Pt₆Pd₅Ni in Cmmm was studied in ML-r²SCAN, where its plasma frequency equals 5.8 eV. Pt₂H₃ in P3̄ was studied in ML-r²SCAN, where its formation energy per atom equals 0.1 eV/atom. The (100) surface of BaBi2Ta2O9 in Aea2 (from the bulk band edges) was studied in ML-HSE, where its ionization potential equals 7.6 eV. Within ML-r²SCAN, the neutral Vac_N defect in Zr₂Sc₃CaN₆ in C2/m (at the N-rich extreme) is found to have an energy of formation of 4.2 eV. Within ML-r²SCAN, a neutral Sr vacancy in SrCaNi3 in P-3m1 (Sr-rich) is found to have an energy of formation of 1.9 eV. a-Te-Si-Ge-In (19 at.% Si, 12 at.% Ge and 11 at.% In, balance Te) was studied in ML-r2SCAN with HSE06's shift (remark: a learned potential made the glass; this method failed a lab check), where its predicted Tauc band gap equals 0.9 eV. Within ML-r²SCAN, the (001) surface of CaYMgZn in P4mm is found to have a surface energy γ of 0.8 J/m². Within ML-HSE, ScPbLiF₆ in P3̄1c is found to have a predicted electronic band gap of 6.6 eV. Within ML-HSE06 + SOC, the interface of HgMgS (25% Hg) with In₀.₅Al₀.₃₁₂₅Ga₀.₁₈₇₅As₀.₁₂₅P₀.₈₇₅, strained to GaAs (001) (remark: this method failed a lab check) is found to have a band offset CBM(second layer) − CBM(first layer) of 0.5 eV. A (101) slab of HgNaSe in I4/mmm was studied in ML-r²SCAN, where its ionization potential equals 4.6 eV. Within ML-r²SCAN, Mg2ZrSnPd4 in Cm (remark: without LO-TO splitting) is found to have a top zone-centre optical mode of 243 cm-1. InBa₂F₇ in C2/c was studied in ML-r²SCAN, where its effective hole mass equals 19 m0.